Approximate values: calculated results with some random noise added.

The dopant segregation energy referenced to the bulk that approximate r²SCAN (VASP, relaxed) assigns to Al in a void of the film (site 1, with no as neighbours) at a contact of amorphous Ti0.50(Si,Ge)0.50 on Si0.5Ge0.5, sample 17 is -1.0 eV.
Approximate HSE06 + SOC puts the dopant segregation energy referenced to the bulk for the Sb-for-Si substitution in layer 1 of a-Ti0.50(Si,Ge)0.50/Si0.5Ge0.5 interface sample 15 (site 1, NN: 3 Ge + 1 Si) at -1.31 eV.
At the approximate HSE06 (Ansatz, unrelaxed) level, the dopant segregation energy referenced to the bulk for the aluminum impurity occupying silicon site 3 in plane 2, surrounded by 4 Si, at an amorphous Ni0.50Si0.50 contact on silicon (sample 4) is -0.3 eV.
Based on approximate HSE06 + SOC, the dopant segregation energy referenced to the bulk for substitutional P on Si site 3 (1 Ge and 3 Si neighbours) in plane 5 of the a-Ti0.50(Si,Ge)0.50/Si0.5Ge0.5 contact (wide sample 3) is estimated at -0.78 eV.
We consider the selenium impurity occupying silicon site 1 in plane 1, surrounded by 4 Si, at an amorphous Ni0.50Si0.50 contact on silicon (sample 3), for which the approximate r²SCAN (VASP, relaxed) dopant segregation energy referenced to the bulk is -1.44 eV.
The value we adopt for the approximate r²SCAN (VASP, relaxed) dopant segregation energy referenced to the bulk of an amorphous Ti0.50(Si,Ge)0.50 contact to Si0.5Ge0.5 with Se substituted for Si at film site 37 (coordinated to 6 Ti and 1 Si, wide sample 9) is about -2.84 eV.
In the approximate HSE06 + SOC description of the arsenic impurity occupying silicon site 1 in plane 3, surrounded by 4 Si, at an amorphous Ti0.33Si0.67 contact on silicon (sample 2), the dopant segregation energy referenced to the bulk is about -0.53 eV.
This section concerns sample 8 of the Si/amorphous Ti0.50Si0.50 junction with Si replaced by Se at site 10 of the film (neighbour shell of 7 Ti and 2 Si), whose dopant segregation energy referenced to the bulk in approximate r²SCAN (VASP, relaxed) is -1.8 eV.
At the approximate r²SCAN (VASP, relaxed, spin orbit: False) level, the dopant segregation energy referenced to the bulk for sample 1 of the Si/amorphous Ti0.50Si0.50 junction with Si replaced by Sn at site 9 of the film (neighbour shell of 6 Ti and 3 Si) is about 0.8 eV.
Estimated dopant segregation energy referenced to the bulk for interstitial As in the amorphous film of an a-Ti0.50Si0.50/Si contact (site 3, 1 Ti and 6 Si neighbors, wide sample 2) (approximate HSE06 + SOC): -1.1 eV.
The approximate HSE06 + SOC number for the dopant segregation energy referenced to the bulk of the boron impurity occupying silicon site 2 in plane 2, surrounded by 4 Si, at an amorphous Ni0.50Si0.50 contact on silicon (sample 3) is about -0.4 eV.
Property: dopant segregation energy referenced to the bulk; system: the Sb-on-Si defect in atomic layer 4 (site 6, next to 4 Si atoms) of the Si/amorphous Ti0.50Si0.50 junction, wide sample 6; approximate r²SCAN (VASP, unrelaxed) value: about -0.37 eV.
For a system consisting of the Se-for-Ge substitution at plane 5, site 3 (1 Ge + 3 Si coordination) in a-Ti0.33(Si,Ge)0.67-on-Si0.5Ge0.5 contact sample 4, the approximate r²SCAN (Ansatz, on VASP's structure, cells: 2) dopant segregation energy referenced to the bulk is 0.0 eV.
Our approximate HSE06 + SOC estimate of the dopant segregation energy referenced to the bulk for Sb for Si in plane 4 (site 3, with 4 Si as neighbours) at a contact of amorphous Ti0.50Si0.50 on Si, sample 7 is about -0.40 eV.
Approximate r²SCAN (VASP, unrelaxed) predicts the dopant segregation energy referenced to the bulk for As for Si in plane 4 (site 6, with 4 Si as neighbours) at a contact of amorphous Ti0.50Si0.50 on Si, wide sample 6 to be -0.4 eV.
The approximate HSE06 + SOC prediction for the dopant segregation energy referenced to the bulk of the In-for-Ge substitution at plane 4, site 3 (2 Ge + 2 Si coordination) in a-Ti0.50(Si,Ge)0.50-on-Si0.5Ge0.5 contact sample 10 is -0.3 eV.
[approximate r²SCAN (VASP, relaxed)] The dopant segregation energy referenced to the bulk for Al for Si in plane 4 (site 3, with 4 Si as neighbours) at a contact of amorphous Ti0.50Si0.50 on Si, wide sample 3 is -0.6 eV.
At the approximate r²SCAN (Ansatz, unrelaxed) level, the dopant segregation energy referenced to the bulk for the boron impurity occupying silicon site 2 in plane 2, surrounded by 4 Si, at an amorphous Ti0.50Si0.50 contact on silicon (sample 10) is -0.5 eV.
